Estimated by a model fitted to DFT

compound	functional	remark	result
I4/mcm Ir3Si(001) on P4/nmm PrOI(001)	ML-predicted r2SCAN+rVV10	this method failed a lab check: work of separation	work of separation (WoS) 0.57 J/m2
I41md NbP(001) on Im-3m W(100)	ML-predicted r2SCAN+rVV10	-	work of separation (WoS) 4.62 J/m2
I4/mcm Co2B(110) on Imm2 Cu2GeTe3(121)	ML-predicted r2SCAN+rVV10	-	work of separation (WoS) 2.87 J/m2
rhombohedral RbLuSe2(0001) on top of orthorhombic Ta3N5(001)	ML-predicted r2SCAN+rVV10	-	work of separation (WoS) 0.36 J/m2
R-3m Ti8C5(01-12) on P4/nmm AcOCl(001)	ML-predicted r2SCAN+rVV10	this method failed a lab check: work of separation	work of separation (WoS) 0.54 J/m2
rhombohedral PdCoO2(01-15) on top of cubic InAs(110)	ML-predicted r2SCAN+rVV10	this method failed a lab check: work of separation	work of separation (WoS) 1.67 J/m2
hexagonal Co(0001) on top of cubic NaBr(100)	ML-predicted r2SCAN+rVV10	this method failed a lab check: work of separation	work of separation (WoS) 0.46 J/m2
hexagonal Zr5Si3(10-11) on top of fcc Pd(111)	ML-predicted r2SCAN+rVV10	-	work of separation (WoS) 4.43 J/m2
cubic Co2MnGa(110) on top of tetragonal Nb4O5(100)	ML-predicted r2SCAN+rVV10	-	work of separation (WoS) 3.43 J/m2
hexagonal NiSb(10-11) on top of orthorhombic Ag3Sn(001)	ML-predicted r2SCAN+rVV10	-	work of separation (WoS) 1.91 J/m2
hexagonal Be(10-11) on top of B2 TiRe(100)	ML-predicted r2SCAN+rVV10	-	work of separation (WoS) 4.99 J/m2
rock-salt PaN(111) on top of orthorhombic PdGe(011)	ML-predicted r2SCAN+rVV10	-	work of separation (WoS) 3.47 J/m2
Zn(0001) on HfO2(101) (tetragonal zirconia structure)	ML-predicted r2SCAN+rVV10	this method failed a lab check: a work of adhesion's change between two substrates	interfacial cleavage energy 0.48 J/m2
chalcopyrite AgAlTe2(110) on top of trigonal Li2CeP2(0001)	ML-predicted r2SCAN+rVV10	-	work of separation (WoS) 0.39 J/m2
P63/mmc Pt2B(10-10) on Pm-3m LaPd3(110)	ML-predicted r2SCAN+rVV10	-	work of separation (WoS) 3.2 J/m2
R-3m BaSiF6(11-20) on P-421m BaS3(100)	ML-predicted r2SCAN+rVV10	-	work of separation (WoS) 0.34 J/m2
tetragonal ScPO4(100) on top of tetragonal CaMoO4(112)	ML-predicted r2SCAN+rVV10	-	work of separation (WoS) 0.62 J/m2
orthorhombic LiB3O5(100) on top of cubic C(100)	ML-predicted r2SCAN+rVV10	-	work of separation (WoS) 0.96 J/m2
Fe(110) on N-ended Ti3AlN(001) (antiperovskite structure)	ML-predicted r2SCAN+rVV10	this method has passed no lab check, and failed one on pairs that react	interfacial cleavage energy 3.67 J/m2
α-MoB(001) on top of hexagonal ZrNi3(10-10)	ML-predicted r2SCAN+rVV10	-	work of separation (WoS) 5.07 J/m2
orthorhombic Ag5SbS4(010) on top of rhombohedral Sr2NBr(10-14)	ML-predicted r2SCAN+rVV10	-	work of separation (WoS) 0.53 J/m2
tetragonal SrGa4(103) on top of orthorhombic Pd7Se4(010)	ML-predicted r2SCAN+rVV10	-	work of separation (WoS) 2.42 J/m2
W(110) on CoSi2(110) (fluorite structure)	ML-predicted r2SCAN+rVV10	this method has passed no lab check, and failed one on pairs that react	interfacial cleavage energy 4.63 J/m2
I41md TaAs(001) on Fddd TiSi2(111)	ML-predicted r2SCAN+rVV10	-	work of separation (WoS) 4.08 J/m2